Q: What does ML-HSE give for Cs2Rb6Eu3AuCl17 (space group I4/mmm, tetragonal)?
A: The estimated energy gap is 0.64 eV.

Task: estimate the ML model of the study of adsorption in HSE06+D4 (starting from r2SCAN's structures) result for the (0 0 1) surface of MgZn4Al (space group Immm, orthorhombic).
Answer: E_ads of CO (HSE06+D4) -0.55 eV

Q: What does ML-r²SCAN give for Mn4GaIr2Pt2 (space group Cmmm, orthorhombic)?
A: The modulus of rigidity (G) is 90 GPa.

Task: estimate the ML-r²SCAN result for the (10-17) surface of Zr6IrZn (space group R-3).
Answer: workfunction 3.56 eV

Task: estimate the ML-r2SCAN+rVV10 with HSE06 band edges result for indium(101)/WSSe monolayer (Se side down) (remark: this method failed a lab check).
Answer: n-type Schottky barrier 0.70 eV

Q: What does ML-r2SCAN+rVV10 give for glassy Ge21.5Si14.1Sr3.5O32.8N28 (remark: a learned potential made the glass)?
A: The elastic modulus is 106 GPa.

Q: What does ML-r²SCAN give for glassy Na-Hf-O (cation ratio Na:Hf = 88:12) (remark: a learned potential made the glass)?
A: The low-frequency dielectric constant is 9.7.

Q: What does ML-r2SCAN+rVV10 give for BL NbNi2Te2 (remark: this method failed a lab check)?
A: The W_sep is 0.376 J m-2.

Task: estimate the ML-HSE result for the (1 1 2) surface of YOF (space group P4/nmm, tetragonal) (from the bulk band edges).
Answer: valence band maximum below the vacuum level 6.56 eV

Q: What does ML-r²SCAN give for Zr13Co2 (space group P-1)?
A: The modulus of rigidity (G) is 34.9 GPa.

Q: What does ML-HSE give for ZrPt4Sb2Au (space group P4/mmm)?
A: The estimated energy gap is 0.00 eV.

Task: estimate the ML-r2SCAN with HSE06's shift result for amorphous Ge86Si8La6 oxide (remark: a learned potential made the glass; this method failed a lab check).
Answer: estimated Tauc gap 4.88 eV

Task: estimate the ML-r2SCAN+rVV10 result for Cu(111) on AlF3(01−12) (rhombohedral trifluoride structure) (remark: this method failed a lab check).
Answer: ideal work of separation 0.38 J m-2

Task: estimate the ML-r²SCAN result for crystalline Ta3HfN4 on amorphous Al2O3 (remark: a learned potential made the glass).
Answer: work of separation with slabs frozen at the interface geometry 1.04 J m-2

Q: What does ML-r2SCAN+rVV10 give for glassy hafnium barium aluminum oxide (Hf0.59Ba0.24Al0.17O1.675) (remark: a learned potential made the glass)?
A: The formation energy per atom is -3.57 eV per atom.

Q: What does ML-r²SCAN give for the (10-10) surface of Cu3Bi (space group P63cm, hexagonal)?
A: The meta-GGA (r2SCAN) adsorption energy for *F is -0.43 eV.